Ru₄₈W₂₃Si (space group Pm)
functional: ML-GGA-PBEsol
formation energy: -0.08 eV per atom

TlTa₂Sb₂H₃O₁₂ (space group P-1)
functional: ML-r²SCAN
formation energy: -1.89 eV per atom